Machine-learning estimates for real and hypothetical materials:

We ran ML-r²SCAN with HSE06 band edges on YC2 on GaN(10-10) (remark: this method failed a lab check) and found that its electron barrier is 1.0 eV.
When the (1 1 1) face of Y2Nb3Ge4 (Pnma, no. 62) is calculated with ML-r²SCAN, the surface energy is 1.8 J/m².